Estimates, from a fitted model

For each compound: ML-estimated heat conductivity [W/m·K]; ML-estimated bulk modulus [gigapascals]; ML-estimated Debye temperature [K]
FePO3: 3.82 90 490
AgAl5Se8: 1.46 43 250
Cs2ZnI4: 0.478 9 95
RuSi2: 16.8 200 600
ScB0.99In0.01O3: 20.9 170 720
GdBr0.9Cl0.1O: 2.17 54 250
KCaF3: 4.44 50 420
BiPSe3: 0.90 34 170